Learned estimates of DFT results for known or invented materials (not calculations)

We ran ML-DFT (r2SCAN) on Ca4Co2NiC5 in C2/m, monoclinic and found that its B0 is 86 GPa. When HfCu6W2Se12 in P-1, triclinic is calculated with ML-r²SCAN+rVV10, the B0 is 25.7 GPa. We ran ML-DFT (r2SCAN) on La2Ga2I4Br4OF2 in P-1, triclinic and found that its B0 is 10.4 GPa. We ran ML-DFT (r2SCAN) on CaZn3Al2 in Cmcm, orthorhombic and found that its B0 is 66 GPa. We ran ML-r²SCAN+rVV10 on Pr2Pt2O7 pyrochlore and found that its B0 is 204 GPa. We ran ML-r²SCAN+D4 on SiHgSbAs in P321, trigonal and found that its B0 is 39.9 GPa. When LaY2ReSb9Ir2 in Cmm2, orthorhombic is calculated with ML-DFT (r2SCAN), the B0 is 91 GPa. We ran ML-DFT (r2SCAN) on Ba7Ge6 in Pnma, orthorhombic and found that its B0 is 29.1 GPa. We ran ML-r²SCAN+D4 on CaP2Br2 in R-3m, rhombohedral and found that its B0 is 19.8 GPa. We ran ML-DFT (r2SCAN) on Ta2TeO8 in C2/m, monoclinic and found that its B0 is 125 GPa. We ran ML-DFT (r2SCAN) on La4AgSn8 in Pmm2 and found that its B0 is 56 GPa. When K6RbNp3Co5Rh6S26 in P6mm, hexagonal is calculated with ML-DFT (PBEsol), the B0 is 51.3 GPa.